Estimates from a network trained on simulations for known or invented materials:

* GeSn3Zr5 (0001) in P63/mcm: ML-r2SCAN electron work function 3.49 eV
* Zr2RuSi3 in Pmma, (001) surface: ML-r2SCAN electron work function 4.14 eV
* Ta3Ti8NbC3N9 in P-3m1, (10-12) surface: ML-r2SCAN electron work function 3.36 eV
* Ni5SnV2 (1 1 1) in Fmmm: ML-r2SCAN electron work function 4.39 eV
* HfNbTc2 in Fm-3m, (100) surface: ML-r2SCAN electron work function 3.53 eV
* MgPd6Cu in P4/mmm, (100) surface: ML-r2SCAN electron work function 4.74 eV
* PdTc (1 0 2) in P4/mmm: ML-r2SCAN electron work function 4.74 eV
* Cu4Ge2Rh8Si3Ta3 (10-14) in R3m: ML-r2SCAN electron work function 4.51 eV